Estimates for ideal, clean interfaces

| Formula | Functional | Remark | Result |
|---|---|---|---|
| Re (101̄0) deposited on Si₃Ge (210) [diamond structure (310)] | ML-estimated r2SCAN+rVV10 | this method failed a lab check: work of separation | work of separation per unit area 3.9 J/m² |
| ZrTe (101̄1) deposited on CdCl₂ (0001) | ML-estimated r2SCAN+rVV10 | this method failed a lab check: work of separation | work of separation per unit area 0.9 J/m² |
| AcH₂ (110) deposited on ZrTe (101̄1) | ML-estimated r2SCAN+rVV10 | - | work of separation per unit area 1.4 J/m² |
| HgPo (110) deposited on AlSb (110) | ML-estimated r2SCAN+rVV10 | this method failed a lab check: work of separation | work of separation per unit area 1.1 J/m² |
| TmMg (100) deposited on SmSF (001) | ML-estimated r2SCAN+rVV10 | this method failed a lab check: work of separation | work of separation per unit area 2.4 J/m² |
| Pm-3m LaPd3(100) on Pnma Ru2Si(001) | ML-estimated r2SCAN+rVV10 | - | work of separation per unit area 3.4 J/m² |
| Mg (0001) on BaO (001) | ML-estimated r2SCAN+rVV10 | this method failed a lab check: a work of adhesion's change between two substrates | interface separation energy 0.6 J/m² |
| Fm-3m TiN(100) on Fm-3m YP(100) | ML-estimated r2SCAN+rVV10 | - | work of separation per unit area 0.9 J/m² |
| P63/mmc Be(10-11) on Pm-3n V3Sb(110) | ML-estimated r2SCAN+rVV10 | - | work of separation per unit area 4.6 J/m² |
| P63/mmc Re(0001) on Pm-3m LaPd3(111) | ML-estimated r2SCAN+rVV10 | - | work of separation per unit area 3.2 J/m² |
| Pm-3m ScAl3(100) on P63/mmc Zr(0001) | ML-estimated r2SCAN+rVV10 | - | work of separation per unit area 3.7 J/m² |
| TmIn₃ (110) deposited on Sn (100) | ML-estimated r2SCAN+rVV10 | - | work of separation per unit area 1.4 J/m² |
| Mo₂GaC (0001) deposited on Ta₆S (101̄) | ML-estimated r2SCAN+rVV10 | - | work of separation per unit area 4.7 J/m² |
| SrO₂ (001) deposited on Ba₂NF (101̄4) | ML-estimated r2SCAN+rVV10 | - | work of separation per unit area 0.7 J/m² |
| Nb₅Si₃ (100) deposited on hexagonal Co (101̄0) | ML-estimated r2SCAN+rVV10 | - | work of separation per unit area 3.9 J/m² |
| Ta₂C (0001) deposited on Nb₆C₅ (111̄) | ML-estimated r2SCAN+rVV10 | - | work of separation per unit area 4.3 J/m² |